These calculated values have been blurred a little, so none is exact.

For the binding energy (positive = bound) for (C_N–Hᵢ)′′ formed from C_N′ + Hᵢ′ of a C–H defect pair (C_N–Hᵢ) in wurtzite AlN (P6₃mc), approximate PBE0 yields about -0.3 eV.
Entry for an interstitial fluorine atom at the interface of In₀.₂₅Ga₀.₇₅As grown on (001)-oriented GaAs (at a coverage of 1.56 × 10¹⁴ atoms cm⁻²): approximate r2SCAN meta-GGA dopant energy at the interface relative to that in bulk In₀.₂₅Ga₀.₇₅As = about -0.01 eV.
We consider diffusion of Nb-site Mo via Nb vacancies in bcc Nb (Im3̄m), for which the approximate r2SCAN meta-GGA activation energy for diffusion (Ea) is about 3.7 eV.
For a system consisting of an O-site vacancy (V_O) in rutile (TiO₂) (remark: sensitive to the host's soft mode), the approximate HSE06 hybrid DFT charge-state transition level (0/+1) referenced to the VBM is about 3.39 eV.
The approximate r2SCAN meta-GGA lowest calculated energy vs. the NN pair (charge -4, separation 4.21 Å) for a magnesium divacancy (V_Mg–V_Mg) in rock salt MgO (remark: v_Mg–v_Mg(-4) may not be converged) is about -0.16 eV.
